compound; theory; remark; result
a-Si39Se31S30; ML-r2SCAN; a learned potential made the glass; static dielectric constant 5.72
LaScO3/LaAl0.75In0.25O3 interface grown on SrTiO3(001); an ML model of a dielectric-dependent hybrid+SOC; this method failed a lab check; electron barrier from the first layer into the second -0.03 eV